Estimated by a model fitted to DFT

Crystal  Space group  System  Theory  Remark  Result
α-aluminum(III) oxide  R-3c  Y_{Al}-Mo_{Al} associate  ML-hybrid DFT (HSE06)  shallow levels aren't counted  transition level ε(1−/2−) measured from the VBM 7.44 eV
boron nitride  F-43m  Hf_{B}-Be_{B} associate  ML-estimated hybrid DFT (HSE06)  -  pair binding energy for Be_{B}^1- + Hf_{B}^0 → (Be_{B}–Hf_{B})^1- (energy released on pairing) 0.23 eV
monoclinic hafnium(IV) oxide  P21/c  Sr_{Hf}-Be_{Hf} associate  ML-predicted hybrid DFT (HSE06)  -  pair binding energy for neutral defects (energy released on pairing) 2.13 eV
aluminium nitride  -  N_{i}-Ca_{Al} associate  ML-estimated hybrid DFT (HSE06)  shallow levels aren't counted  transition level ε(1+/0) measured from the VBM 1.22 eV
alpha-quartz GeO2  P3121  La on Ge's site next to interstitial H  surrogate hybrid DFT (HSE06)  -  pair binding energy for La_{Ge}^1+ + H_{i}^1+ → (La_{Ge}–H_{i})^2+ (energy released on pairing) 0.67 eV
ZrSiO4  I41/amd  As migration by the vacancy mechanism, zircon-type, on O's site, paired with a vacancy of O, charge +3  estimated DFT (r2SCAN)  -  migration barrier 2.6 eV
tetragonal rutile tin(IV) oxide  -  complex formed by a vanadium interstitial and a Sb-on-Sn substitution  ML-predicted hybrid DFT (HSE06)  shallow levels aren't counted  transition level ε(3+/2+) measured from the VBM 2.01 eV
bixbyite scandium sesquioxide  Ia-3  diffusion of interstitial Be, q = +2  ML-DFT (r2SCAN)  -  migration barrier 1.91 eV
anatase titanium(IV) oxide  -  V_{O}-Ag_{Ti} associate  ML-estimated hybrid DFT (HSE06)  -  pair binding energy for neutral defects (energy released on pairing) 5.39 eV
cadmium(II) telluride  -  Re_{Cd}-Ga_{Cd} associate  ML-estimated hybrid DFT (HSE06)  -  pair binding energy for Ga_{Cd}^1+ + Re_{Cd}^0 → (Ga_{Cd}–Re_{Cd})^1+ (energy released on pairing) 0.06 eV
4H-carborundum  P63mc  F_{i}-Fe_{Si} associate  ML-hybrid DFT (HSE06)  -  pair binding energy for Fe_{Si}^1- + F_{i}^1+ → (Fe_{Si}–F_{i})^0 (energy released on pairing) 1.33 eV
diamond cubic Si  Fd-3m  Ag on Si's site next to interstitial O  estimated hybrid DFT (HSE06)  -  pair binding energy for Ag_{Si}^0 + O_{i}^0 → (Ag_{Si}–O_{i})^0 (energy released on pairing) 0.5 eV
beta-gallium sesquioxide  C2/m  Nb_{Ga}-K_{Ga} associate  ML-hybrid DFT (HSE06)  -  pair binding energy for K_{Ga}^0 + Nb_{Ga}^2+ → (K_{Ga}–Nb_{Ga})^2+ (energy released on pairing) 0.61 eV
ZrN  Fm-3m  Re migration by the vacancy mechanism, rock-salt, on Zr's site, paired with a vacancy of Zr  estimated DFT (r2SCAN)  -  migration barrier 4.01 eV
zircon-type hafnium(IV) silicate  -  V_{Hf}-Ta_{Hf} associate  ML-predicted hybrid DFT (HSE06)  -  pair binding energy for Ta_{Hf}^0 + V_{Hf}^4- → (Ta_{Hf}–V_{Hf})^4- (energy released on pairing) 0.2 eV
magnesium monoxide  -  Sc_{Mg}-Cd_{Mg} associate  surrogate hybrid DFT (HSE06)  -  pair binding energy for Cd_{Mg}^1- + Sc_{Mg}^0 → (Cd_{Mg}–Sc_{Mg})^1- (energy released on pairing) 0.51 eV